Estimates, from a fitted model

Table. ML-estimated band gap [electronvolts].
Tl4Hg0.96Pd0.04I6: 2.3
Ga0.25As0.75: 0.9
Rb₂Sn₂IBr₅: 2.0
BaWMo₂O₉: 1.9
CrInS₀.₀₃O₂.₉₇: 2.5
C₄H₈O₅Br₁.₆Cl₀.₄: 5.2
Cu₆PSe₅Br: 1.7
TbTa₀.₆Nb₀.₄S₄: 1.4
K₂HgPdCl₆ (#139): 2.1
RbCu3Se2: 1.2
Na₆ZnSe₃.₈₄S₀.₁₆: 2.9
Ba2As0.19Bi1.81S5 (P21): 1.5
Zn0.25Mg0.75AlPSe: 2.7
Na₆AlP₂ClO₉: 6.1
La3GaCuS7: 2.5
NaHoSiS₄: 3.5
RbLaGeS4 (P21): 3.4
Ca8Mg4Sb3N13: 2.2
KBi₃Se₅: 0.48
Sr₀.₁₅Eu₀.₈₅Zn₂Sb₂ (#164): 0.45
Na₈Zr₀.₂Ti₀.₈As₄: 0.9
MgZn₂Sb₂: 0.30
Rb₀.₃Cs₀.₇PbI₃: 1.9
KGd5S8 (I-43d): 2.5